Surrogate-model predictions for materials that may not exist.

According to ML-r2SCAN, Pd$_3$ScAu$_4$ [C2/m] has an imaginary part of the dielectric constant due to interband transitions at 1 eV of 27.8.
At the ML-r2SCAN level, HfIrZn11 [C2/m] shows an imaginary part of the dielectric constant due to interband transitions at 1 eV of 45.5.
According to ML-r2SCAN, Ba$_2$MoCu [P4/mmm] has an imaginary part of the dielectric constant due to interband transitions at 1 eV of 23.1.
According to ML-r2SCAN, La$_{12}$Mg$_2$Pd$_{19}$Pt$_{12}$Au$_2$ [I4/m] has an imaginary part of the dielectric constant due to interband transitions at 1 eV of 27.9.
At the ML-r2SCAN level, Pd5InSe2 [P4/mmm] shows an imaginary part of the dielectric constant due to interband transitions at 1 eV of 27.9.
According to ML-r2SCAN, La$_3$Co$_7$Cu$_4$ [C2/m] has an imaginary part of the dielectric constant due to interband transitions at 1 eV of 39.2.
According to ML-r2SCAN, MgPt$_2$Sn$_3$As$_2$ [P3m1] has an imaginary part of the dielectric constant due to interband transitions at 1 eV of 28.0.
According to ML-r2SCAN, Cr$_2$PdAu$_6$ [C2/m] has an imaginary part of the dielectric constant due to interband transitions at 1 eV of 38.1.
At the ML-r2SCAN+rVV10 level, KMn$_2$Se$_4$ [Pmmm] shows an imaginary part of the dielectric constant due to interband transitions at 1 eV of 7.8.
At the ML-r2SCAN level, Ba$_3$Pt$_4$In$_4$ [Pnnm] shows an imaginary part of the dielectric constant due to interband transitions at 1 eV of 29.5.
At the ML-r2SCAN level, W5Mn [Cmmm] shows an imaginary part of the dielectric constant due to interband transitions at 1 eV of 46.1.
According to ML-r2SCAN+rVV10, Sb$_4$As$_3$Ga [Pm] has an imaginary part of the dielectric constant due to interband transitions at 1 eV of 28.2.
At the ML-r2SCAN level, ScIn$_3$Ga$_3$AgBi$_4$ [P$\bar{4}$m2] shows an imaginary part of the dielectric constant due to interband transitions at 1 eV of 70.
At the ML-r2SCAN level, Mn2Zn7Cu4Ag3 [C2/m] shows an imaginary part of the dielectric constant due to interband transitions at 1 eV of 47.8.
At the ML-r2SCAN level, Ir$_3$B [Pmc2$_1$] shows an imaginary part of the dielectric constant due to interband transitions at 1 eV of 59.
At the ML-r2SCAN level, Y2NbPd3 [P4/mmm] shows an imaginary part of the dielectric constant due to interband transitions at 1 eV of 34.6.
According to ML-r2SCAN, TiMnCo$_2$ [Fm$\bar{3}$m] has an imaginary part of the dielectric constant due to interband transitions at 1 eV of 15.4.
At the ML-r2SCAN level, CaScAgGe [F-43m] shows an imaginary part of the dielectric constant due to interband transitions at 1 eV of 20.1.
At the ML-r2SCAN level, YMnAlB2 [I-4m2] shows an imaginary part of the dielectric constant due to interband transitions at 1 eV of 24.4.
According to ML-r2SCAN+rVV10, Co$_5$RhTe$_{12}$ [C2/m] has an imaginary part of the dielectric constant due to interband transitions at 1 eV of 21.6.
According to ML-r2SCAN, Ca3MnAl3Fe2 [P-3m1] has an imaginary part of the dielectric constant due to interband transitions at 1 eV of 32.0.
According to ML-r2SCAN, Sr5Nb12In2Sn3Ru2 [R-3m] has an imaginary part of the dielectric constant due to interband transitions at 1 eV of 34.7.
According to ML-r2SCAN, WPtBe$_4$ [F$\bar{4}$3m] has an imaginary part of the dielectric constant due to interband transitions at 1 eV of 30.8.
According to ML-r2SCAN, Cr$_3$Rh$_4$Si [I4/mmm] has an imaginary part of the dielectric constant due to interband transitions at 1 eV of 45.6.
At the ML-r2SCAN level, ScFe$_3$GeAs [P$\bar{4}$m2] shows an imaginary part of the dielectric constant due to interband transitions at 1 eV of 32.2.
At the ML-r2SCAN+rVV10 level, La$_3$SnTe$_2$ [P$\bar{3}$m1] shows an imaginary part of the dielectric constant due to interband transitions at 1 eV of 6.9.
According to ML-r2SCAN, SnTaMo [Fmm2] has an imaginary part of the dielectric constant due to interband transitions at 1 eV of 26.3.
At the ML-r2SCAN level, Ti2AuCu3 [P63/mmc] shows an imaginary part of the dielectric constant due to interband transitions at 1 eV of 42.7.
At the ML-r2SCAN level, SrCu2As2 [C2/m] shows an imaginary part of the dielectric constant due to interband transitions at 1 eV of 14.0.
According to ML-r2SCAN, Sr$_2$Cu$_3$Si$_9$ [Cmmm] has an imaginary part of the dielectric constant due to interband transitions at 1 eV of 31.3.
At the ML-r2SCAN level, Ce$_2$Mg$_2$Co$_2$NiPt$_9$ [I4mm] shows an imaginary part of the dielectric constant due to interband transitions at 1 eV of 47.1.
According to ML-r2SCAN, SmCr$_4$B [P6/mmm] has an imaginary part of the dielectric constant due to interband transitions at 1 eV of 33.2.